Estimated by a model fitted to DFT

Cl on O's site next to Re on In's site in bixbyite In2O3 (Ia-3) was studied in ML-predicted DFT-HSE06, where its binding energy for Fermi level at the host's own trapped hole's level (positive if bound) equals -2.55 eV.